Estimates, from a fitted model

-- ML-estimated band gap of Ge0.9Si0.1V4Se8 is 0.25 eV

Nominal ML-estimated band gap energy of Lu0.95Gd0.05HO: 4.86 electronvolts